Every entry in this file is a machine-learned estimate of what the listed functional would return, not a calculated or measured result. Some random noise has been added.

The estimated HSE06 result for the pair binding strength (energy by which the neutral pair lies below its separate neutral constituents) of the first-neighbour pair formed by an interstitial vanadium atom and a single S interstitial in Si is about 0.8 eV.
Property: best-site segregation energy; system: ScSi on Ge(001) with substitutional Se at the interface (remark: an idealized interface); estimated r2SCAN value: about -2.9 eV.
When HfO2(001) (tetragonal zirconia structure) coated with Rh(111), with N impurities at 3.9e14 cm⁻² at the boundary (remark: this method failed a lab check: a work of adhesion's change between two substrates) is treated with estimated r2SCAN+rVV10, the relaxed work of separation (cost per unit area of detaching the film, with the impurity on the more favourable face) is about 1.1 J/m2.
Result for the nearest-neighbour configuration of a single Mn interstitial and Ni at an interstitial site in ZrO2 (P21/c), estimated HSE06 level, binding energy (neutral pair relative to its separate neutral parts, positive if bound): 0.17 eV.
In the estimated r2SCAN description of S on a host lattice site located at the Si(001)/amorphous Zr0.7La0.3O1.85 boundary (remark: an idealized interface; a learned potential made the glass), the segregation energy per dopant atom is about -0.86 eV.
Applied to the Be_Si substitutional defect at the interface of amorphous La2O3 on Si(001) (remark: an idealized interface; a learned potential made the glass), estimated r2SCAN gives the segregation energy (minimum dopant energy over interface sites minus its energy within the semiconductor) as about -0.91 eV.
The table lists the estimated HSE06 defect-pair binding energy for C at a site normally held by Se and a vacant Se site side by side in monolayer MoSe2 (remark: all defects neutral) as 0.9 eV.
We report the estimated HSE06 association energy (energy released on pairing, with all species neutral) for an extra Pd atom on the monolayer in the first coordination shell of In on the W sublattice in monolayer WSe2 as 2.1 eV.
Estimated r2SCAN | the BaSi6 (relaxed from COD 8103027)/Si(001) heterointerface hosting Cr at an interstitial site (remark: an idealized interface) | energy of segregation (dopant at the optimal interface site minus dopant in the semiconductor) | about -0.4 eV
The best-site segregation energy obtained with estimated r2SCAN for the TaB/Si(110) heterointerface hosting Cr at an interstitial site (remark: an idealized interface) is -2.10 eV.
What does estimated r2SCAN give for the segregation energy (energy change on moving the dopant from inside the semiconductor to its most stable interface site) of a single O interstitial at the junction of Fe3Si (D03) and SiGe(110) (remark: an idealized interface)? about -1.92 eV.
Estimated relaxed work of separation for the CuPd(110)/anti-anatase-type Mo2N(001) boundary decorated with 9.7e14 H atoms per square centimetre (remark: not checked against measurements) (estimated r2SCAN): 2.2 J/m2.
At the estimated r2SCAN level, the relaxed separation work (lower of the values for leaving the impurity on the film or on the substrate) for Ir(111) on ZrO2(001) (baddeleyite structure) with 9.9 Cl atoms per square nanometre between them (remark: not checked against measurements) is about 0.07 J/m².
This section concerns Mg on the Si sublattice and Re substituting for Si side by side in Si, whose pairing energy (isolated neutral defects minus neutral pair, positive if bound) in estimated HSE06 is 1.3 eV.
If estimated HSE06 is used for the Na_i defect immediately neighbouring the Hf interstitial in litharge-type SnO, the resulting pair stabilization energy (energy saved by combining two neutral defects into a neutral complex) is about 1.03 eV.
The entry for the TiN(001)/Mo2C(111) (ζ-Fe2N structure) boundary decorated with B impurities at 1.2e15 cm⁻² (remark: not checked against measurements) records the estimated r2SCAN work of separation (relaxed, with the impurity staying on whichever surface gives the lower energy) as about 1.0 J/m².
Method: estimated HSE06; property: complex binding energy (sum of the two neutral formation energies minus that of the neutral pair); structure: the Cl-on-Te substitution and Ru substituting for Zn side by side in zinc-blende ZnTe; value: 0.39 eV.
